Surrogate-model predictions

{"formula": "P4/mmm BaNb4O6(001) on P63/mmc Cr2AlC(10-10)", "xc": "estimated r2SCAN+rVV10", "work of separation [J m-2]": 1.29}
{"formula": "P4/mbm V3B2(201) on I-42d CuAlTe2(110)", "xc": "estimated r2SCAN+rVV10", "remark": "this method failed a lab check: work of separation", "work of separation [J m-2]": 2.18}
{"formula": "C2/m Ni3Sn4(100) on C2/m Zn2V2O7(110)", "xc": "estimated r2SCAN+rVV10", "remark": "this method failed a lab check: work of separation", "work of separation [J m-2]": 1.24}
{"formula": "Cmcm CaTi2O4(021) on Pmc21 InGaN2(100) [wurtzite (11-20)]", "xc": "estimated r2SCAN+rVV10", "remark": "this method failed a lab check: work of separation", "work of separation [J m-2]": 2.86}
{"formula": "cubic YbHg(110) grown on trigonal Ti₆O(0001)", "xc": "estimated r2SCAN+rVV10", "work of separation [J m-2]": 2.86}
{"formula": "hexagonal YGa₂(0001) grown on ZrSi2-type HfGe₂(001)", "xc": "estimated r2SCAN+rVV10", "work of separation [J m-2]": 2.35}
{"formula": "orthorhombic Y₄C₅(100) grown on monoclinic MnPS₃(001)", "xc": "estimated r2SCAN+rVV10", "remark": "this method failed a lab check: work of separation", "work of separation [J m-2]": 1.19}
{"formula": "Cmcm CaAg(010) on Fm-3m Pt(111)", "xc": "estimated r2SCAN+rVV10", "work of separation [J m-2]": 3.1}